| formula | space group | system | theory | remark | result |
|---|---|---|---|---|---|
| Cs2RhAgH6 | P-3m1 | temperature: 300 | ML-r2SCAN meta-GGA | - | r2SCAN-BTE orientationally averaged lattice thermal conductivity at 300 K in the isotopically pure limit 1.82 W/(m·K) |
| InPd6Tl | I4mm | - | ML-r2SCAN meta-GGA | - | incompressibility 153 GPa |
| amorphous HfO2/InGaSb2 gate stack | - | - | ML-r2SCAN with hybrid band edges | a learned potential made the glass; this method failed a lab check | conduction band offset (HfO2 minus InGaSb2) 2.96 eV |
| MnNiP3Pd2Au2 | Pm | - | ML-r2SCAN meta-GGA | - | estimated electronic band gap 0.00 eV |
| Rb2CuTaTe2Se2 | Fdd2 | - | ML-r2SCAN meta-GGA | - | r2SCAN-BTE orientationally averaged lattice thermal conductivity at 300 K in the isotopically pure limit 0.39 W/(m·K) |
| Zn2PSe | C2 | at 300 K | ML-r2SCAN meta-GGA | - | lattice thermal conductivity κ_pure of isotopically pure material 3.3 W/(m·K) |
| LiInS2 | I-42d | - | ML-r2SCANh | - | E_form -1.16 eV atom⁻¹ |
| amorphous B0.6Sc0.4O1.5/1L MoSe2 gate stack | - | - | ML-r2SCAN with hybrid band edges | a learned potential made the glass; this method failed a lab check | conduction band offset (B0.6Sc0.4O1.5 minus MoSe2) 2.40 eV |